Estimated by a model fitted to DFT

| Crystal | Symmetry | Case | Theory | Remark | Energy of the 0/-1 transition above the valence band top [eV] |
|---|---|---|---|---|---|
| alpha-quartz GeO2 | P3121 | substitutional Y on the Ge sublattice paired with a C interstitial | ML-estimated HSE06 | shallow levels aren't counted | 4.08 |